Estimates from a network trained on simulations for known or invented materials (not calculations)

With ML-HSE06 + spin-orbit coupling, we obtain for the Si0.84375Ge0.15625/Si0.875Ge0.125 heterojunction on a (110) Ge substrate (remark: this method failed a lab check) a CBO (Si0.875Ge0.125 − Si0.84375Ge0.15625) of -0.02 eV.
With ML-r2SCAN+rVV10 with HSE06 band edges, we obtain for a film of cubic calcium selenide (100) on cubic ScPtSb(110), lattice match 3 a VBO (CaSe − ScPtSb) of -2.20 eV.
With ML-HSE06 hybrid DFT, we obtain for ScSbO4 (space group I41/a) a predicted E_gap of 4.43 eV.
Calculations on the point defect V_Fe^× in CaFeSi2 (space group P2_1/m, no. 11) (iron chemical potential at its upper limit) with ML-r2SCAN meta-GGA yield a formation energy of 1.10 eV.